{"compound": "rhombohedral TiCoSr₂", "space_group": "R3m", "method": "ML-r²SCAN+rVV10", "ρλ figure of merit along the worst transport axis [×10⁻¹⁶ Ω m²]": 69}
{"compound": "In3Bi2SbPd9", "space_group": "C2/m", "method": "ML-DFT-r2SCAN", "ρλ figure of merit along the worst transport axis [×10⁻¹⁶ Ω m²]": 32}
{"compound": "hexagonal Fe₃SiTe₂", "space_group": "P6₃/mmc", "method": "ML-r²SCAN+rVV10", "ρλ figure of merit along the worst transport axis [×10⁻¹⁶ Ω m²]": 82}
{"compound": "orthorhombic Zn₆Pd₅Au", "space_group": "Cmmm", "method": "ML-DFT-r2SCAN", "ρλ figure of merit along the worst transport axis [×10⁻¹⁶ Ω m²]": 16}
{"compound": "orthorhombic In₄RhHf", "space_group": "Cmcm", "method": "ML-DFT-r2SCAN", "ρλ figure of merit along the worst transport axis [×10⁻¹⁶ Ω m²]": 44}
{"compound": "hexagonal Pt₂Co", "space_group": "P6̄2m", "method": "ML-DFT-r2SCAN", "ρλ figure of merit along the worst transport axis [×10⁻¹⁶ Ω m²]": 15}
{"compound": "tetragonal InAu₂Ba₅", "space_group": "I4/mcm", "method": "ML-DFT-r2SCAN", "ρλ figure of merit along the worst transport axis [×10⁻¹⁶ Ω m²]": 50}
{"compound": "Al24Zn5In5Pd4", "space_group": "Immm", "method": "ML-DFT-r2SCAN", "ρλ figure of merit along the worst transport axis [×10⁻¹⁶ Ω m²]": 24}